Surrogate-model predictions

* m-HfO2, Sc_Hf-Ta_Hf pair: ML-HSE06 energy lowering upon pairing, Sc_Hf(0) + Ta_Hf(+1) → Sc_Hf–Ta_Hf(+1) 0.07 eV
* c-Si, nearest-neighbour pair of one P atom in place of a host Si atom and substitutional Pd on the Si site: ML-estimated HSE06 (remark: shallow levels aren't counted) thermodynamic charge transition level (0/-1) from the valence band 1.01 eV